These calculated values have been blurred a little, so none is exact

Crystal	Symmetry	Case	Method	Remark	Result
corundum (alumina)	-	complex formed by a substitutional C impurity at the Al site and a substitutional Si impurity at the Al site (C_Al–Si_Al)	approximate HSE06 hybrid DFT	C_Al–Si_Al(-3) has rearranged away from the named sites; the host may rearrange around C_Al–Si_Al(-3); C_Al–Si_Al(-4) can rearrange into a lower defect; C_Al–Si_Al(-4) has rearranged away from the named sites; the host may rearrange around C_Al–Si_Al(-4); C_Al–Si_Al(-4) may not be converged	E(3-/4-) - E_VBM 7.29 eV
GeO2	P3121	In migration by the interstitial mechanism, α-quartz, charge +3	approximate HSE06 hybrid DFT	-	migration energy (E_m) parallel to [0 0 1] 0.45 eV
2H-WS2	P63/mmc	O on S's site next to a vacancy of W	approximate HSE06 hybrid DFT	-	E(0/-) - E_VBM -0.18 eV
alpha-quartz silica	-	oxygen divacancy (Vac_O–Vac_O)	approximate HSE06 hybrid DFT	-	binding energy of the complex (energy cost of separating the pair) for Fermi level in the middle of the gap -0.09 eV
InGaZnO4	P2/m	Sn on Ga's site next to interstitial H, an ordered alloy	approximate HSE06 hybrid DFT	-	E(2+/0) - E_VBM 2.87 eV
wurtzite ZnO	P63mc	Cu on Zn's site next to F on O's site	approximate HSE06 hybrid DFT	-	binding energy of the complex (energy cost of separating the pair) for Cu_Zn⁰ + F_O⁺ + e⁻ -> (Cu_Zn-F_O)⁰ 0.73 eV
monoclinic HfO2	P21/c	Sc on Hf's site next to Sn on Hf's site	approximate HSE06 hybrid DFT	-	E_CBM - E(2+/0) 5.4 eV
Si	Fd-3m	He migration by the interstitial mechanism, diamond-cubic, charge 0	approximate HSE06 hybrid DFT	-	migration barrier for 3D diffusion 0.48 eV
2H-aluminum nitride	-	complex formed by a substitutional Li impurity at the Al site and a substitutional Mg impurity at the Al site (Li_Al–Mg_Al)	approximate HSE06 hybrid DFT	-	E_CBM - E(0/-) 4.66 eV
antiferrodistortive strontium titanate	-	complex formed by a substitutional F impurity at the O site and a Sr vacancy defect (F_O–Vac_Sr)	approximate HSE06 hybrid DFT	sensitive to the host's soft mode; the perfect host can distort, which the reference lacks; the host may rearrange around F_O–v_Sr(+2); a lower state of F_O–v_Sr(+2) may be missing	E(2+/-) - E_VBM 0.64 eV
cuprous oxide	Pn-3m	H interstitial migration, cuprite, +1 charge state	approximate HSE06 hybrid DFT	-	migration barrier for 3D diffusion 0 eV
rhombohedral lanthanum aluminate	-	complex formed by a substitutional Mg impurity at the Al site and a substitutional Mg impurity at the Al site (Mg_Al–Mg_Al)	approximate HSE06 hybrid DFT	the host may rearrange around Mg_Al–Mg_Al(+2)	binding energy of the complex (energy cost of separating the pair) for Mg_Al⁺ + Mg_Al⁺ -> (Mg_Al-Mg_Al)²⁺ 0.35 eV
HfZrO4	Pc	F on O's site next to a vacancy of Hf, an ordered alloy	approximate HSE06 hybrid DFT	F_O–v_Hf(+1) can rearrange into a lower defect; the host may rearrange around F_O–v_Hf(+1); the host may rearrange around F_O–v_Hf(0); F_O–v_Hf can rearrange into a lower defect	E(+/0) - E_VBM 1.18 eV
monoclinic zirconia	P2_1/c	complex formed by a Zr vacancy defect and H at an interstitial site (Vac_Zr–H_i)	approximate HSE06 hybrid DFT	the host may rearrange around v_Zr–H_i(0); the host may rearrange around v_Zr(-1); v_Zr can rearrange into a lower defect	binding energy of the complex (energy cost of separating the pair) for Vac_Zr⁻ + H_i⁺ -> (Vac_Zr-H_i)⁰ 1.15 eV
h-boron nitride	-	complex formed by antisite B on the N sublattice and a substitutional Be impurity at the B site (B_N–Be_B)	approximate HSE06 hybrid DFT	B_N–Be_B(+3) may not be converged; B_N(+1) may not be converged	binding energy of the complex (energy cost of separating the pair) for B_N⁺ + Be_B⁰ + 2 h⁺ -> (B_N-Be_B)³⁺ 5.93 eV
anatase titanium dioxide	-	substitutional Mg impurity at the Ti site (Mg_Ti)	approximate HSE06 hybrid DFT	the host may rearrange around Mg_Ti(+1)	E(+/0) - E_VBM 0.87 eV